A fitted model's guesses for possibly hypothetical materials (not simulated directly):

[ML-r²SCAN] orthorhombic In4Ga2Zn (Immm): sunlight absorbed by an opaque piece = 13 %